Rough figures, taken from calculations and perturbed at random

wurtzite GaN (P63mc), nearest-neighbor pair of a vacancy on the gallium site and a tin atom occupying a gallium site by approximate HSE06 → binding energy (positive if they attract) (Fermi level at the conduction band's bottom) 1.19 eV
zinc-blende GaAs, Cu at a Ga site next to Se replacing an As atom by approximate HSE06 → pair binding energy for a Fermi level at the valence band's top 0.3 eV
LaAlO3 (R-3c), Zr interstitial in the +4 charge state, rhombohedral by approximate r2SCAN (remark: In r2SCAN a form with the displaced host atom further from the guest, or the host further rearranged, lies up to 0.5 eV below the lowest compact form) → migration energy (in all three dimensions) 3.19 eV
monoclinic ZrO2 (P21/c), F_i defect in the first coordination shell of an extra F atom between lattice sites by approximate HSE06 (remark: F_i can rearrange into a lower defect) → binding energy (attraction positive) for F_i(-1) + F_i(-1) → F_i–F_i(-2) 0.26 eV
hexagonal La2O3, Ge_La substitutional defect immediately neighbouring an interstitial H atom by approximate HSE06 (remark: the host may rearrange around Ge_La–H_i(0)) → +2/0 ionization level above the VBM 2.66 eV
silicon, Ga on Si's site next to interstitial Si by approximate HSE06 (remark: Ga_Si–Si_i(+1) has rearranged away from the named sites) → defect-pair binding energy for Ga_Si(-1) + Si_i(+2) → Ga_Si–Si_i(+1) 2.1 eV
4H-SiC, B on Si's site next to F on C's site by approximate HSE06 → binding energy (positive if they attract) (between neutral defects) 3.88 eV
hafnon, HfSiO4, interstitial Cu atoms in charge state +1 by approximate r2SCAN → migration energy (along [0 0 1]) 0.42 eV